| Crystal | Symmetry | Functional | Result |
|---|---|---|---|
| HfNb4Fe4Co4Si9 | I4/mmm | ML-HSE06 hybrid DFT | predicted band gap 0.00 eV |
| Ag2TaGa5 intermetallic | I4/mmm | ML-r2SCAN meta-GGA | Drude plasma energy ħΩ_p 4.98 eV |